Estimates, from a fitted model

For each compound: ML-estimated bulk modulus [GPa]; ML-estimated Debye θ [kelvins]; ML-estimated modulus of rigidity [GPa]; ML-estimated thermal conductivity k [W/(m K)]; ML-estimated Vickers hardness [GPa]
copper nickel chromium selenide CuNiCr₂Se₈ = 71 273 32.9 1.75 3.48
platinum tungsten selenide PtWSe₄ = 44 190 25.9 4.17 2.56
monoclinic IF (P2₁/c) = 12 138 7.2 1.23 1.07
zirconium manganese germanide ZrMnGe₂ = 130 407 76 5.5 6.3
Ge₀.₉Si₀.₁O₂ = 63 415 36.4 8.0 9.0
Au4C4Sn = 90 198 30.6 12.0 4.53
tungsten oxide WO = 270 392 117 25.3 13.1
Cs₂Sb₃Se₄Br₉ = 12 121 6.4 0.389 0.56
ZrGa4.7Al0.3 = 90 334 51 19.5 3.90
osmium germanide OsGe₂ = 190 383 100 6.1 7.8
barium aluminum telluride Ba₂Al₂Te₅ = 28 166 14.3 0.68 1.71
tantalum iron nitride Ta₃FeN₆ = 260 457 116 8.0 14.5
Pr₃F₂S₂NbO₄ = 100 354 53 1.71 5.6
indium oxide In₂O = 45 215 21.9 14.2 1.79
BaAsS = 37 224 21.4 1.17 2.41
Si₂Cu = 110 475 54 30.1 8.6